1. NaKTiO3 (P-4m2): ML-r2SCAN meta-GGA electron density of states mass 4 m_e
2. CaPd3F9 (Cc): ML-r2SCAN meta-GGA electron density of states mass 10 m_e
3. Sb10H18CdN4P8 (C2/m): ML-r2SCAN+rVV10 electron density of states mass 0.9 m_e
4. MgZn7TeS7 (P-1): ML-r2SCAN meta-GGA electron density of states mass 0.20 m_e
5. AgRu(SO4)2 (C2/m): ML-r2SCAN meta-GGA electron density of states mass 14 m_e
6. CaB12C2 (C2/c): ML-r2SCAN meta-GGA electron density of states mass 0.8 m_e
7. NH4Hg(HPO4)(H2PO4) (P21/c): ML-r2SCAN+rVV10 electron density of states mass 0.8 m_e
8. Pr2NpO5 (I4/mmm): ML-r2SCAN+rVV10 electron density of states mass 4 m_e
9. KGeAsS (P3m1): ML-r2SCAN+rVV10 electron density of states mass 0.3 m_e
10. SrSc4B6MoN12 (P21/c): ML-r2SCAN meta-GGA electron density of states mass 3 m_e
11. CH3AgN2O (Pbca): ML-r2SCAN+rVV10 electron density of states mass 1.5 m_e
12. NiFeTi4O10 (P-1): ML-r2SCAN+U electron density of states mass 8 m_e
13. Zn2NiIrO6 (P21/c): ML-r2SCAN+U electron density of states mass 4 m_e
14. C18H12Br4 (P21/c): ML-r2SCAN+rVV10 electron density of states mass 4 m_e
15. Ti2(SO4)(OH)6 (C2/c): ML-r2SCAN meta-GGA electron density of states mass 10 m_e
16. TlLiPaSe3 (Cmcm): ML-r2SCAN+rVV10 electron density of states mass 9 m_e